Surrogate-model predictions

We ran estimated DFT-r2SCAN on Lu_i diffusion in polar orthorhombic HfO2 (q = +3) and found that its migration barrier is 2.52 eV.

When the silver–zirconium complex (Ag_Al–Zr_Al) in α-Al2O3 is calculated with ML-estimated DFT-HSE06, the E_bind (neutral pair from neutral constituents, > 0 is attractive) is 5.7 eV.

When the aluminum–magnesium complex (Al_Si–Mg_C) in 4H-SiC (P63mc) is calculated with ML-DFT-HSE06 (remark: shallow levels aren't counted), the (0/−1) defect level above the top of the valence band is 1.57 eV.